# ML estimates

When the (1 0 -1) surface of Mo3InN5 (C2/m, No. 12) is calculated with ML-DFT (r2SCAN), the vacuum work function is 4.47 eV.